Surrogate-model predictions

crystal; symmetry; case; functional; result
tungstenite (tungsten disulphide); P63/mmc; substitutional N impurity at the S site next to a substitutional Mn impurity at the W site (N_S–Mn_W); estimated DFT-HSE06; E_b (> 0 is attractive) for neutral defects 0.76 eV
cubic yttrium(III) oxide; Ia-3; interstitial C next to a substitutional Sc impurity at the Y site (C_i–Sc_Y); ML-predicted DFT-HSE06; E_b (> 0 is attractive) for E_F = E_v + E_g/2 0.47 eV
wurtzite GaN; P63mc; C on N's site next to interstitial N; ML-predicted DFT-HSE06; E_b (> 0 is attractive) for neutral defects 2.59 eV
baddeleyite-type hafnium dioxide; -; interstitial Li next to a missing O atom (Li_i–v_O); ML-estimated DFT-HSE06; E_b (> 0 is attractive) for neutral defects 1.35 eV